All results below come from a machine-learned surrogate that estimates what the named method would give; none is a calculation or measurement. Some random noise has been added.

The ML-r2SCAN data give the film-substrate work of separation (including relaxation, with the impurity remaining on the surface where it is more stable) for the RuAl(110)/MgAl2O4(001) (spinel structure) interface after the addition of an amount of Cl equivalent to 0.55 ML (remark: not checked against measurements) as 0.1 J/m².
In the case of a layer of Pd(001) on a substrate of ZrO2(101) (tetragonal zirconia structure) with a sheet density of 3.3e14 Cl atoms per cm² sandwiched between them (remark: not checked against measurements), the work of adhesion (energy per area to part the interface into relaxed surfaces, leaving the impurity where the energy is lower) from ML-r2SCAN is 0.0 J/m².
In ML-r2SCAN, the relaxed work of separation associated with the Bi(0001)/MnP-type NiGe(011) junction incorporating H at 2.00 monolayer coverage (remark: not checked against measurements) is 0.11 J/m².
For Pt(111) on rutile-type RuO2(110) with 5.1 O atoms per square nanometre where the two meet (remark: this method has passed no lab check, and failed one on pairs that react), the ML-r2SCAN+rVV10 relaxed work of separation (impurity left on the energetically preferred surface) is about 1.54 J/m2.
The ML-r2SCAN+rVV10 value of the relaxed interfacial work of separation for K(110) in contact with Ti-ended Ti2AlN(0001) (211 MAX structure) across an interface containing N at an areal density of 4.4 nm^-2 (remark: this method has passed no lab check, and failed one on pairs that react) is 1.1 J/m2.
Estimated work of separation for Ru(0001) on B-ended ScB2(11-21) (aluminium diboride structure) with B at a coverage of 0.15 ML trapped beneath the film (remark: not checked against measurements) (ML-r2SCAN): 4.55 J/m2.
Estimated work of separation for a layer of Hf(0001) on a substrate of polar orthorhombic hafnia-type ZrO2(210) with 6.9 atoms/nm² of F sandwiched between them (remark: this method failed a lab check: a work of adhesion's change between two substrates) (ML-r2SCAN+rVV10): 1.30 J/m².
The value we adopt for the ML-r2SCAN relaxed work of separation of Sn(100) deposited over O at a coverage of 0.58 ML on V-ended 211 MAX-type V2AlC(0001) (remark: not checked against measurements) is about 0.6 J/m2.
The impurity-modified work of separation obtained with ML-r2SCAN+rVV10 for the Nb(110)-on-ζ-Fe2N-type V2C(111) interface carrying a sheet density of 1.2e15 Al atoms per cm² (remark: this method has passed no lab check, and failed one on pairs that react) is about 3.7 J/m2.
